Rough figures, taken from calculations and perturbed at random.

We report the approximate HSE06 (0/2+) defect level below the bottom of the conduction band for a pair made of an Al-on-Zn substitution and an In-on-Zn substitution (Al_Zn–In_Zn) in zinc-blende ZnSe (F-43m, #216) as about 0.63 eV.
The approximate r2SCAN (VASP, relaxed, spin orbit: False) functional places the change in electron barrier height (ΔΦB,n) for Sn_Si at the a-Ti0.33(Si,Ge)0.67/Si0.5Ge0.5 interface (sample 3, plane 4, site 2, coordinated by 4 Si) at 0.02 eV.
Density functional theory with approximate r2SCAN+rVV10 with HSE06 band edges puts the ΔEv (Ge2Sb2Te5 relative to RbLuSe2) for the P-3m1 GST(0001)/R-3m RbLuSe2(0001) interface at about -0.33 eV.
When As in place of N at the interface of Al0.25Ga0.75N on GaN(0001) (2.85×10¹⁴ per cm²) is treated with approximate HSE06, the energy at the N site in the second atomic layer of GaN relative to the main interface site is about 0.02 eV.
When the Cu–vacancy pair moving on the Ni sublattice in Ni (Fm-3m, #225, fcc) is treated with approximate r²SCAN, the activation energy of diffusion is about 2.6 eV.
For reference, the approximate r²SCAN ideal work of separation with unrelaxed surfaces for a-Al2O3 with a HfW overlayer (remark: a learned potential made the glass) is 3.88 J m-2.
Estimated highest TS energy among impurity hops for the Ge–vacancy pair moving on the Sc sublattice in Sc2O3 (Ia-3, #206, bixbyite, doubly negative) (approximate HSE06): about 2.87 eV.
